The following values are all machine-learning estimates of the named functional's results, rather than calculations or measurements. Some random noise has been added.

ML-r2SCAN | an extra sodium atom between lattice sites at the boundary between silicon (111) and a film of lanthanum hexaboride (relaxed from COD 2104747) (remark: an idealized interface) | segregation energy (minimum dopant energy over interface sites minus its energy within the semiconductor) | -0.88 eV
For reference, the ML-r2SCAN interfacial work of separation for magnesium (0001) in contact with zirconium carbide (001) across an interface containing 0.64 ML of hydrogen (remark: not checked against measurements) is 1.4 J/m^2.
Evaluating the segregation energy per dopant atom for sulfur on a host lattice site at the boundary between silicon (110) and a film of platinum digermanide (remark: an idealized interface) with ML-r2SCAN gives about -2.9 eV.
For the Al₃Sc (111)-on-Al-terminated Ta₂AlC (0001) interface carrying carbon at a coverage of 0.81 ML (remark: this method has passed no lab check, and failed one on pairs that react), the relaxed work of adhesion expected from ML-r2SCAN+rVV10 is 2.56 J/m^2.
In the ML-HSE06 description of Si containing interstitial ruthenium attached to a complex of one vacancy and two Al on adjoining lattice sites, the interstitial binding energy (relative to the existing neutral cluster and a distant neutral interstitial, positive if bound) is 2.73 eV.
The ML-HSE06 prediction for the binding energy of the complex for neutral pair from neutral constituents (positive means attraction) of a complex of a substitutional Co impurity and a substitutional Br impurity in germanium is 1.7 eV.
Next is the Cu–La complex (Cu$_\text{Ge}$–La$_\text{Ge}$) in zinc-blende Si$_{0.5}$Ge$_{0.5}$ (#216, ordered alloy structure), where ML-HSE06 puts the E$_{b}$ (positive = bound) for neutral pair from neutral constituents at 1.40 eV.
ML-r2SCAN work of separation for the lithium (110)/hafnium carbide (110) junction incorporating 9.3 atoms of boron per square nanometre (remark: not checked against measurements): 1.63 J/m^2.
For the scandium interstitial paired with a substitutional chromium dopant in Si, the ML-HSE06 association energy (positive means attraction) for neutral defects is 2.6 eV.
Within ML-HSE06, the E<sub>b</sub> (isolated defects minus complex) for neutral pair from neutral constituents for Ca substituting for Ge adjacent to Ca substituting for Ge (Ca<sub>Ge</sub>–Ca<sub>Ge</sub>) in zinc-blende SiGe (long-range-ordered alloy) comes to about 2.0 eV.
For the complex formed when a single lithium interstitial joins a vacancy whose nearest neighbours include two S in diamond-cubic Ge (Fd-3m), the ML-HSE06 neutral-interstitial binding energy is about 2.02 eV.
System: a vacancy decorated with one Se on adjacent substitutional sites in Si with scandium at an interstitial site attached (remark: all defects neutral); functional: ML-HSE06; incremental interstitial binding energy: 2.82 eV.
Q: What is the ML-r2SCAN segregation energy (final minus initial energy as the dopant leaves the semiconductor interior for the best interface site) for the rhenium (hcp)/silicon (111) interface with one antimony atom in place of a host Si atom (remark: an idealized interface)? A: -0.1 eV.
The ML-r2SCAN interfacial work of separation for an interface holding 7.5 atoms of boron per square nanometre between titanium nitride (001) and WC-terminated ditungsten carbide (110) (remark: not checked against measurements) is 1.7 J/m^2.
ML-r2SCAN puts the work of separation (relaxed separated slabs minus the joined interface, per unit area, with the impurity on its preferred side) for copper (111) on molybdenum diboride (10-14) with a sheet density of 7.1e14 titanium atoms per cm² trapped beneath the film (remark: not checked against measurements) at 2.6 J/m^2.
